* BaSnAsP (I2_12_12_1): ML-r²SCAN E_form -0.75 eV per atom